# ML estimates for possibly hypothetical materials (not simulated directly)

With ML-r2SCAN+rVV10 with HSE06 band edges, we obtain for an In vacancy (VIn) in In2NaPSe2 in I-4m2 (at the chemical potential limit most favorable to the defect) (remark: further charges may be stable) a formation energy with Fermi level in mid gap of 2.9 eV. Calculations on an interstitial H atom (H_{i}) in Zr5SrO11 in P2_1/c with an ML model of the study of a defect (r2SCAN, against HSE06's band edges, with one trapped carrier's self-interaction removed) (remark: further charges may be stable) yield a defect's formation energy in mid-gap, under the growth that favours it of 0.5 eV. Calculations on As on Ge's site in BaGeF6 in R-3m (in the growth that favours it most) with ML-r2SCAN with HSE06 band edges (remark: further charges may be stable) yield a formation energy with Fermi level in mid gap of 0.0 eV. With an ML model of the study of a defect (r2SCAN+rVV10, against HSE06's band edges), we obtain for Ga on Cd's site in Cd7ZnTe8 in F-43m (remark: further charges may be stable) a defect's formation energy in mid-gap, under the growth that favours it of 0.0 eV. With ML-r2SCAN+rVV10 with HSE06 band edges, we obtain for a Mg vacancy (VMg) in Be3MgSe4 in I-42m (at the chemical potential limit most favorable to the defect) (remark: further charges may be stable) a formation energy with Fermi level in mid gap of 0.7 eV. With ML-r2SCAN with HSE06 band edges, we obtain for O-site H (HO) in AlLa3O6 in Cmc2_1 (at the chemical potential limit most favorable to the defect) (remark: further charges may be stable) a formation energy with Fermi level in mid gap of 0.0 eV. Calculations on a Na vacancy (VNa) in ScCd5Na7Ge3O16 in P1 with an ML model of the study of a defect (r2SCAN, against HSE06's band edges, with one trapped carrier's self-interaction removed) (remark: further charges may be stable) yield a defect's formation energy in mid-gap, under the growth that favours it of 1.4 eV. With ML-r2SCAN+rVV10 with HSE06 band edges, we obtain for Cs-site Ba (BaCs) in Cd2Cs2S3 in C2/m (at the chemical potential limit most favorable to the defect) (remark: further charges may be stable) a formation energy with Fermi level in mid gap of 0.2 eV. With ML-r2SCAN with HSE06 band edges, we obtain for a Ga-on-La antisite (GaLa) in Ga2La2SrO7 in Pnn2 (at the chemical potential limit most favorable to the defect) (remark: further charges may be stable) a formation energy with Fermi level in mid gap of 2.2 eV. With ML-r2SCAN+rVV10 with HSE06 band edges, we obtain for a S vacancy (VS) in SnAlAgS4 in I-4 (at the chemical potential limit most favorable to the defect) (remark: further charges may be stable) a formation energy with Fermi level in mid gap of 1.5 eV. Calculations on Au on Sr's site in Sr2ZnMoO6 in I4/m (in the growth that favours it most) with ML-r2SCAN with HSE06 band edges (remark: further charges may be stable) yield a formation energy with Fermi level in mid gap of 2.8 eV. Calculations on a Mn-on-S antisite (MnS) in Mn2MgS4 in I4_1/amd (at the chemical potential limit most favorable to the defect) with ML-r2SCAN+rVV10 with HSE06 band edges (remark: further charges may be stable) yield a formation energy with Fermi level in mid gap of 1.7 eV. Calculations on Ti on B's site in B4C in Cm with an ML model of the study of a defect (r2SCAN, against HSE06's band edges) (remark: further charges may be stable) yield a defect's formation energy in mid-gap, under the growth that favours it of 4.6 eV. With ML-r2SCAN with HSE06 band edges, we obtain for N-site O (ON) in wurtzite-derived Mg2PN3 (at the chemical potential limit most favorable to the defect) (remark: further charges may be stable) a formation energy with Fermi level in mid gap of 1.3 eV. Calculations on Bi on S's site in AgIn2AsS2 in I-4m2 (in the growth that favours it most) with ML-r2SCAN+rVV10 with HSE06 band edges (remark: further charges may be stable) yield a formation energy with Fermi level in mid gap of 1.6 eV. With an ML model of the study of a defect (r2SCAN, against HSE06's band edges), we obtain for an interstitial Cl atom (Cl_{i}) in Al6Sr2O11 in Pnnm (remark: further charges may be stable) a defect's formation energy in mid-gap, under the growth that favours it of 1.9 eV.